Machine-learning estimates, not calculations

estimated r2SCAN+rVV10 gives iron(110) on an indium oxide (01−12) (corundum structure) substrate (remark: this method failed a lab check: a work of adhesion's change between two substrates) an interfacial work of separation of 2.49 J m⁻².